Within ML-r2SCAN meta-GGA, Nb13K3 in Amm2 is found to have a smallest principal Drude plasma energy ħω_p of 2.14 eV.
Al9Ga2Ca3 in Immm, orthorhombic was studied in ML-r2SCAN meta-GGA, where its smallest principal Drude plasma energy ħω_p equals 4.19 eV.
Pt4TaSi in Cmcm, orthorhombic was studied in ML-r2SCAN meta-GGA, where its smallest principal Drude plasma energy ħω_p equals 2.27 eV.
Hf3Te2Se5 in Fm-3m, cubic was studied in ML-r²SCAN+rVV10, where its smallest principal Drude plasma energy ħω_p equals 0.96 eV.
Co3DyP2 in Pmmn, orthorhombic was studied in ML-r2SCAN meta-GGA, where its smallest principal Drude plasma energy ħω_p equals 1.80 eV.
BiRh2 in Pnma, orthorhombic was studied in ML-r2SCAN meta-GGA, where its smallest principal Drude plasma energy ħω_p equals 2.27 eV.
Within ML-r2SCAN meta-GGA, CuNi3 in R-3m, rhombohedral is found to have a smallest principal Drude plasma energy ħω_p of 6.00 eV.
Co9Fe4Ta9 in Immm, orthorhombic was studied in ML-r2SCAN meta-GGA, where its smallest principal Drude plasma energy ħω_p equals 2.14 eV.
Within ML-r2SCAN meta-GGA, Al3Hf2C4 in P63/mmc, hexagonal is found to have a smallest principal Drude plasma energy ħω_p of 0.60 eV.
TiAg2Mg3 in P4/mmm, tetragonal was studied in ML-r2SCAN meta-GGA, where its smallest principal Drude plasma energy ħω_p equals 3.54 eV.
Within ML-r2SCAN meta-GGA, V2AsSe4 in I-42m, tetragonal is found to have a smallest principal Drude plasma energy ħω_p of 1.10 eV.
Within ML-r2SCAN meta-GGA, ZnGaCa in Pnma, orthorhombic is found to have a smallest principal Drude plasma energy ħω_p of 3.37 eV.
Within ML-r2SCAN meta-GGA, Pd7CuCa2 in P-4m2, tetragonal is found to have a smallest principal Drude plasma energy ħω_p of 3.16 eV.
Ni4PtY5 in P4/mmm, tetragonal was studied in ML-r2SCAN meta-GGA, where its smallest principal Drude plasma energy ħω_p equals 5.25 eV.
Within ML-r2SCAN meta-GGA, Ca3In2Ge2 in Cmcm is found to have a smallest principal Drude plasma energy ħω_p of 1.34 eV.
BiCu2Sc3Mg15Y4 in P4/mmm, tetragonal was studied in ML-r2SCAN meta-GGA, where its smallest principal Drude plasma energy ħω_p equals 2.24 eV.
Within ML-r2SCAN meta-GGA, Pd3Y2 in Immm, orthorhombic is found to have a smallest principal Drude plasma energy ħω_p of 3.69 eV.
Within ML-r2SCAN meta-GGA, Al7CuLaCa in P4mm, tetragonal is found to have a smallest principal Drude plasma energy ħω_p of 2.07 eV.
Within ML-r2SCAN meta-GGA, Rh2Sn3ZnZr2 in P4/mmm, tetragonal is found to have a smallest principal Drude plasma energy ħω_p of 2.52 eV.
Within ML-r2SCAN meta-GGA, PtGaGe2 in Cmcm is found to have a smallest principal Drude plasma energy ħω_p of 3.64 eV.
In2SiGe2Te4 in P4/mmm was studied in ML-r²SCAN+rVV10, where its smallest principal Drude plasma energy ħω_p equals 3.55 eV.
Within ML-r2SCAN meta-GGA, RhFe3As4 in Pm, monoclinic is found to have a smallest principal Drude plasma energy ħω_p of 1.56 eV.
VIr2Si in P4/mmm, tetragonal was studied in ML-r2SCAN meta-GGA, where its smallest principal Drude plasma energy ħω_p equals 3.87 eV.
Within ML-r2SCAN meta-GGA, Ca2Pt7Ga3 in P2/m is found to have a smallest principal Drude plasma energy ħω_p of 3.16 eV.